Machine-learning estimates, not calculations

Q: What does ML-estimated r2SCAN+rVV10 give for hexagonal Cd(10-11)/cubic SnF3(111) (remark: this method failed a lab check: work of separation)?
A: The work per unit area to separate the interface into two free surfaces is 0.5 J/m².

Q: What does ML-estimated r2SCAN+rVV10 give for rhombohedral PdCoO2(0001)/tetragonal AcOCl(001) (remark: this method failed a lab check: work of separation)?
A: The work per unit area to separate the interface into two free surfaces is 1.23 J/m².

Q: What does ML-estimated r2SCAN+rVV10 give for D03 Fe3Al(100)/hcp Lu(10-10)?
A: The work per unit area to separate the interface into two free surfaces is 3.64 J/m².

Q: What does ML-estimated r2SCAN+rVV10 give for trigonal SnS2(0001)/rhombohedral RbHoSe2(0001)?
A: The work per unit area to separate the interface into two free surfaces is 0.3 J/m².

Task: estimate the ML-estimated r2SCAN+rVV10 result for the BaO-terminated cubic perovskite-type BaSnO3(001)/Pd(001) interface (remark: this method failed a lab check: a work of adhesion's change between two substrates).
Answer: reversible work per unit area to separate the interface into two free surfaces 1.01 J/m²

Task: estimate the ML-estimated r2SCAN+rVV10 result for orthorhombic AuSn4(010)/bcc Mo(110).
Answer: work per unit area to separate the interface into two free surfaces 2.96 J/m²

Q: What does ML-estimated r2SCAN+rVV10 give for Ba(110) on OsB2(210) (ruthenium diboride structure) (remark: this method has passed no lab check, and failed one on pairs that react)?
A: The reversible work per unit area to separate the interface into two free surfaces is 2.12 J/m².

Q: What does ML-estimated r2SCAN+rVV10 give for hexagonal CdSe(10-10)/hexagonal CdS(0001)A?
A: The work per unit area to separate the interface into two free surfaces is 0.67 J/m².

Q: What does ML-estimated r2SCAN+rVV10 give for monoclinic NdSe2(100)/wurtz-stannite Cu2HgSiS4(010)?
A: The work per unit area to separate the interface into two free surfaces is 0.37 J/m².

Q: What does ML-estimated r2SCAN+rVV10 give for fcc Pt(100)/bcc Li(110)?
A: The work per unit area to separate the interface into two free surfaces is 4.21 J/m².

Q: What does ML-estimated r2SCAN+rVV10 give for NaCl-type ThGe(100)/cubic Ir(100)?
A: The work per unit area to separate the interface into two free surfaces is 4.43 J/m².

Q: What does ML-estimated r2SCAN+rVV10 give for hexagonal VB2(10-11)/antifluorite Rh2P(100)?
A: The work per unit area to separate the interface into two free surfaces is 4.44 J/m².

Q: What does ML-estimated r2SCAN+rVV10 give for CsCl-type LiTl(110)/orthorhombic Nb3B4(001)?
A: The work per unit area to separate the interface into two free surfaces is 2.3 J/m².

Q: What does ML-estimated r2SCAN+rVV10 give for hexagonal BaAg5(0001)/fcc Al(111)?
A: The work per unit area to separate the interface into two free surfaces is 1.88 J/m².

Q: What does ML-estimated r2SCAN+rVV10 give for cubic BaNbO3(100)/cubic V3Sn(110)?
A: The work per unit area to separate the interface into two free surfaces is 3.89 J/m².

Task: estimate the ML-estimated r2SCAN+rVV10 result for cubic TiC(100)/orthorhombic TlF3(010) (remark: this method failed a lab check: work of separation).
Answer: work per unit area to separate the interface into two free surfaces 2.51 J/m²

Q: What does ML-estimated r2SCAN+rVV10 give for P63/mmc Ti2InN(0001) on Im-3m Mo(111)?
A: The work per unit area to separate the interface into two free surfaces is 4.5 J/m².

Task: estimate the ML-estimated r2SCAN+rVV10 result for CsCl-type TmTl(100)/cubic InP(100) (remark: this method failed a lab check: work of separation).
Answer: work per unit area to separate the interface into two free surfaces 2.9 J/m²

Q: What does ML-estimated r2SCAN+rVV10 give for Fm-3m HoS(100) on R3m NiS(11-20)?
A: The work per unit area to separate the interface into two free surfaces is 1.79 J/m².

Task: estimate the ML-estimated r2SCAN+rVV10 result for C15 ZrW2(111)/oP10-CrB4(001).
Answer: work per unit area to separate the interface into two free surfaces 5.64 J/m²

Task: estimate the ML-estimated r2SCAN+rVV10 result for hexagonal ZrB2(10-11)/tetragonal NbTe4(100).
Answer: work per unit area to separate the interface into two free surfaces 1.19 J/m²

Q: What does ML-estimated r2SCAN+rVV10 give for fcc Ni(111)/cubic InAs(100) (remark: this method failed a lab check: work of separation)?
A: The work per unit area to separate the interface into two free surfaces is 2.21 J/m².

Task: estimate the ML-estimated r2SCAN+rVV10 result for the MnP-type PdSi(111)/Be(0001) interface (remark: this method has passed no lab check, and failed one on pairs that react).
Answer: reversible work per unit area to separate the interface into two free surfaces 2.34 J/m²

Task: estimate the ML-estimated r2SCAN+rVV10 result for cubic RbMnF3(100)/tetragonal Cu2CdGeSe4(001).
Answer: work per unit area to separate the interface into two free surfaces 0.53 J/m²

Q: What does ML-estimated r2SCAN+rVV10 give for Pm-3m Sc3InN(110) on I4/mmm In(101)?
A: The work per unit area to separate the interface into two free surfaces is 1.85 J/m².

Q: What does ML-estimated r2SCAN+rVV10 give for cubic ZrRu(110)/half-Heusler HoNiSb(110) (remark: this method failed a lab check: work of separation)?
A: The work per unit area to separate the interface into two free surfaces is 3.15 J/m².

Q: What does ML-estimated r2SCAN+rVV10 give for tetragonal WSi2(001)/orthorhombic CuSbS2(001) (remark: this method failed a lab check: work of separation)?
A: The work per unit area to separate the interface into two free surfaces is 1.36 J/m².

Task: estimate the ML-estimated r2SCAN+rVV10 result for Fd-3m C(111) on I4/mmm Ba2ZrO4(001).
Answer: work per unit area to separate the interface into two free surfaces 0.24 J/m²

Task: estimate the ML-estimated r2SCAN+rVV10 result for Fm-3m GeTe(110) on Fd-3m Lu2Sn2O7(110).
Answer: work per unit area to separate the interface into two free surfaces 0.66 J/m²

Task: estimate the ML-estimated r2SCAN+rVV10 result for tetragonal PtS(100)/rhombohedral Sr2NI(0001).
Answer: work per unit area to separate the interface into two free surfaces 0.51 J/m²

Task: estimate the ML-estimated r2SCAN+rVV10 result for hexagonal Co(0001)/rock-salt HoS(100).
Answer: work per unit area to separate the interface into two free surfaces 1.99 J/m²

Q: What does ML-estimated r2SCAN+rVV10 give for B2 HoMg(100)/cubic YNiBi(110) (remark: this method failed a lab check: work of separation)?
A: The work per unit area to separate the interface into two free surfaces is 2.09 J/m².